Estimated by a model fitted to DFT

{"formula": "HfO2", "case": "mobile interstitial P carrying total charge +3, monoclinic", "xc": "ML-predicted r2SCAN", "long-range migration barrier [eV]": 2.65}
{"formula": "α-Al2O3", "case": "Fe atom occupying an Al site next to substitutional Zn on the Al sublattice", "xc": "ML-estimated HSE06", "pair binding energy for a Fermi level at the conduction band's bottom [eV]": -0.78}
{"formula": "SiC", "sg": "F-43m", "case": "Ta_Si–V_Si complex [+3], 3C", "xc": "estimated HSE06", "activation energy for migration [eV]": 5.97}